Task: estimate the ML-r2SCAN result for Hf8CN7 [Fm-3m].
Answer: orientation-averaged linear expansion coefficient α(300 K) 6.5 ppm/K

Q: What does ML-r2SCAN give for Er2V2Cr2Re3Si5Mo [P4/mnc]?
A: The orientation-averaged linear expansion coefficient α(300 K) is 7.0 ppm/K.

Q: What does ML-r2SCAN, quasi-harmonic to first order give for In3SbO6 [R-3]?
A: The average linear CTE at 300 K (r2SCAN) is 9.4 ppm/K.

Q: What does ML-r2SCAN, quasi-harmonic to first order give for CsLa4C5 [Im-3m]?
A: The average linear CTE at 300 K (r2SCAN) is 12.1 ppm/K.

Q: What does ML-r2SCAN, quasi-harmonic to first order give for AgZn2AlS4 [I-42m]?
A: The average linear CTE at 300 K (r2SCAN) is 7.1 ppm/K.

Q: What does ML-r2SCAN+rVV10, quasi-harmonic to first order give for Li5Mn6O12 [P1]?
A: The average linear CTE at 300 K (r2SCAN) is 14.1 ppm/K.

Task: estimate the ML-r2SCAN, quasi-harmonic to first order result for YCo4B4 [P42/n].
Answer: average linear CTE at 300 K (r2SCAN) 7.1 ppm/K

Task: estimate the ML-r2SCAN result for Ca2Sn [Fm-3m].
Answer: orientation-averaged linear expansion coefficient α(300 K) 14.0 ppm/K

Task: estimate the ML-r2SCAN result for Y2Co2B2C [C2/m].
Answer: orientation-averaged linear expansion coefficient α(300 K) 7.3 ppm/K

Q: What does ML-r2SCAN, quasi-harmonic to first order give for ZrAg5AsIr2Au7 [P4mm]?
A: The average linear CTE at 300 K (r2SCAN) is 15.8 ppm/K.

Q: What does ML-r2SCAN, quasi-harmonic to first order give for Li3Mo6PN8 [Cmmm]?
A: The average linear CTE at 300 K (r2SCAN) is 6.8 ppm/K.

Q: What does ML-r2SCAN give for La4Zr3O12 [P-1]?
A: The orientation-averaged linear expansion coefficient α(300 K) is 7.8 ppm/K.

Task: estimate the ML-r2SCAN, quasi-harmonic to first order result for AlSbO4 [P2/c].
Answer: average linear CTE at 300 K (r2SCAN) 4.9 ppm/K

Task: estimate the ML-r2SCAN, quasi-harmonic to first order result for Hf4Pd11Ru2 [P321].
Answer: average linear CTE at 300 K (r2SCAN) 9.7 ppm/K

Q: What does ML-r2SCAN, quasi-harmonic to first order give for HoBe5B2 [Immm]?
A: The average linear CTE at 300 K (r2SCAN) is 9.1 ppm/K.

Task: estimate the ML-r2SCAN, quasi-harmonic to first order result for Ca2NbO4 [Pbam].
Answer: average linear CTE at 300 K (r2SCAN) 10.4 ppm/K